None of the values below was calculated or measured; each is a machine-learned estimate of what the named method would yield. Some random noise has been added.

The surrogate HSE06 prediction for the pairing energy (isolated neutral defects minus neutral pair, positive if bound) of the first-neighbour pair formed by Cu on a host lattice site and Br on a host lattice site in Ge (Fd-3m) is about 1.85 eV.
Applied to the Pt interstitial sitting between the RuO2 film and the Si(110) surface (remark: an idealized interface), surrogate r2SCAN gives the solute segregation energy (energy with the dopant at its preferred interface site less that with it in the semiconductor) as -0.74 eV.
Entry for a layer of Ir(111) on a substrate of ZrO2(-111) (baddeleyite structure) with 13.5 atoms of B per square nanometre sandwiched between them (remark: not checked against measurements): surrogate r2SCAN relaxed film-substrate work of separation = 1.6 J/m².
Surrogate r2SCAN+rVV10 work of separation for Ag(111) on Zr-ended orthorhombic perovskite-type CaZrO3(010) with O at a dose of 5.2e14 cm^-2 trapped beneath the film (remark: this method failed a lab check: a work of adhesion's change between two substrates): 1.70 J/m².
With surrogate r2SCAN+rVV10, the relaxed adhesion energy (work per area to split the interface, minimized over which surface keeps the impurity) for Cu(001) bonded to ζ-Fe2N-type V2C(111) with Zr at an areal density of 13.5 nm^-2 in between (remark: this method has passed no lab check, and failed one on pairs that react) is about 3.60 J/m².
Applied to C on the Si sublattice adjacent to interstitial Sc in silicon (remark: all defects neutral), surrogate HSE06 gives the binding energy as about 0.2 eV.
